## trigonal Zn2Pt2ZrLa [#164]
ML-r²SCAN results
negative of the ratio of the real to the imaginary part of the permittivity at 633 nm: 0.16

## orthorhombic RhHf3Ti2 [#26]
ML-r²SCAN results
electronic density of states at the Fermi level N(EF): 0.83 per eV per atom